Rough figures, taken from calculations and perturbed at random

Formula, Symmetry, Case, Functional, Energy of the 0/-1 transition above the valence band top [eV]
zinc-blende ZnS, F-43m, Ag on Zn's site, approximate HSE06, 0.88